Estimated by a model fitted to DFT

Task: estimate the surrogate DFT-HSE06 result for B on Hf's site next to interstitial vanadium (V, which isn't a vacancy) in HfO2 (space group Pca21).
Answer: binding energy of the complex (B_{Hf}′ + vanadiumᵢ′ ⇌ (B_{Hf}–vanadiumᵢ)′′, isolated defects minus complex) 1.63 eV

Q: What does surrogate DFT-HSE06 give for B on Al's site next to interstitial N in α-Al2O3 (space group R-3c)?
A: The binding energy of the complex (neutral pair from neutral constituents, isolated defects minus complex) is 1.12 eV.

Task: estimate the ML-DFT-HSE06 result for the Na–As complex (Naᵢ–As_{Si}) in Si.
Answer: binding energy of the complex (As_{Si}• + Naᵢ• ⇌ (As_{Si}–Naᵢ)••, isolated defects minus complex) -0.46 eV

Q: What does ML-predicted DFT-HSE06 give for the W–Be complex (W_{Zr}–Be_{Zr}) in monoclinic ZrO₂ (space group #14)?
A: The binding energy of the complex (neutral pair from neutral constituents, isolated defects minus complex) is 4.89 eV.